# Values estimated by a neural network

LaCeH2Se2 in P-6m2 was studied in ML-DFT-HSE06, where its estimated band gap equals 2.48 eV.
Ba2RuO6 in C2/m was studied in ML-DFT-HSE06, where its estimated band gap equals 1.28 eV.
Ba2MgO3 in Cmc21, #36 was studied in ML-DFT-HSE06, where its estimated band gap equals 4.49 eV.
AuCl4In in I-4, #82 was studied in ML-DFT-HSE06, where its estimated band gap equals 2.91 eV.
Within ML-DFT-HSE06, Cl13Mo6Na in P-1, #2 is found to have an estimated band gap of 3.62 eV.
Within ML-GW (G₀W₀@r²SCAN), Mg2(SO4)S in Imma is found to have an estimated band gap of 6.02 eV.
Within ML-DFT-HSE06, Cu3OSi6 in Cmc21, #36 is found to have an estimated band gap of 0.00 eV.
Cs2W2O7 in C2/m was studied in ML-DFT-HSE06, where its estimated band gap equals 5.84 eV.
Cs2PuCl6 in Fm-3m was studied in ML-DFT-HSE06, where its estimated band gap equals 2.89 eV.
Within ML-DFT-HSE06, CuO5SmSrZr in Cmmm, #65 (remark: 4f levels left out) is found to have an estimated band gap of 3.08 eV.
LaCrOSe2 in Pnma was studied in ML-DFT-HSE06, where its estimated band gap equals 1.18 eV.
Within ML-DFT-HSE06, Li2O19P3Rh3 in P4, #75 is found to have an estimated band gap of 0.62 eV.
BiFe53 in R32, #155 was studied in ML-DFT-HSE06, where its estimated band gap equals 0.00 eV.
Within ML-HSEsol, Hg4Mg11SnTe16 in Pmm2, #25 is found to have an estimated band gap of 0.89 eV.
C40H24F4Yb2O8Ru2 in P-1, #2 was studied in ML-DFT-HSE06, where its estimated band gap equals 2.47 eV.
ordered MgSiAs1.5P0.5 in C2, #5 was studied in ML-DFT-HSE06, where its estimated band gap equals 1.84 eV.